Compound; Symmetry; System; Functional; Remark; Result
RbK₂Ta(O₂)₄; I4̄2m; Rb_O–O_Rb double antisite, charge: 0; ML-r2SCAN+rVV10; -; swap energy ΔE_swap for two nearby atoms 2.76 eV
WMoS₄; Amm2; S_{W} defect; ML-r2SCAN+rVV10 with HSE06 band edges; further charges may be stable; charge-state transition level (0/-) referenced to the VBM 0.76 eV